Formula, Method, Remark, Ideal work of separation (W_sep) [J m⁻²]
R-3m Ba3V2O8(0001) on Pmc21 AlGaN2(010) [wurtzite (10-10)], ML-r2SCAN+rVV10, this method failed a lab check, 0.88
film of Nb2Se3(10-1) [P21/m] on CdZnTe2(112) [P-4m2] [zincblende (110)], ML-r2SCAN+rVV10, this method failed a lab check, 0.26
film of BeSe(110) [F-43m] on HoRh(110) [Pm-3m], ML-r2SCAN+rVV10, this method failed a lab check, 1.59
film of PbS(110) [Fm-3m] on AlF3(11-20) [R-3c], ML-r2SCAN+rVV10, this method failed a lab check, 0.45
film of TmTl(100) [Pm-3m] on Ag2O3(010) [Fdd2], ML-r2SCAN+rVV10, this method failed a lab check, 6.96
film of W2B(001) [I4/mcm] on NdAlO3(10-14) [R-3c], ML-r2SCAN+rVV10, this method failed a lab check, 2.21
film of CaS(100) [Fm-3m] on LiPb(10-11) [R-3m], ML-r2SCAN+rVV10, this method failed a lab check, 0.71
film of HfB2(0001) [P6/mmm] on YB2(10-11) [P6/mmm], ML-r2SCAN+rVV10, this method failed a lab check, 4.34